Estimated by a model fitted to DFT

| crystal | system | functional | result |
|---|---|---|---|
| tetragonal SrTiO3 | first-neighbour pair formed by Si at a site normally held by Ti and the Ti_O substitutional defect | ML-HSE06 | E_B (neutral) 0.57 eV |
| zinc-blende ZnS | Na on the Zn site next to a Ta atom occupying a Zn site | ML-predicted HSE06 | binding energy associated with Na_Zn(-1) + Ta_Zn(0) → Na_Zn–Ta_Zn(-1) 0.12 eV |